ML-r2SCAN+rVV10 gives Li(110)/fluorite-structured CaF2(111) (remark: this method failed a lab check) a work of separation of 0.41 J/m². ML-r2SCAN+rVV10 with HSE06 band edges predicts that V(110)/scheelite-structured PbWO4(101) has a φBn of 1.17 eV.